ML-r²SCAN+rVV10 with HSE06 band edges predicts that Sb(0001)/BaO-terminated BaSnO3(001) (cubic perovskite structure) has an electron barrier height of 0.62 eV.
ML-r²SCAN+U+rVV10 gives MnThBr6 in P-31c (remark: without LO-TO splitting) an ω_max(Γ) of 214 cm^-1.
ML-DFT-PBEsol predicts that the (021) surface of Ho2Ga in Cmcm has a surface energy of 1.21 J/m2.
ML-DFT (r2SCAN) gives La2FeTe4 in No. 6 an intraband plasma frequency of 0.80 eV.
ML-DFT (r2SCAN) gives MgTa2N4 in No. 186 an effective mass of electrons of 0.66 m0.
ML-RPBE gives NaY6Zr2N9 (11-20) in No. 160 a ΔE_CO* (RPBE) of -1.70 eV.
ML-HSE06 with spin–orbit coupling gives the In0.375Ga0.625As0.25Sb0.75/GaSb heterojunction on a (110) GaSb substrate (remark: this method failed a lab check) a conduction band discontinuity ΔEc (positive if higher in GaSb) of 0.36 eV.
ML-DFT (r2SCAN) gives La4SbO3TeF in P2 a heat of formation of -3.17 eV/atom.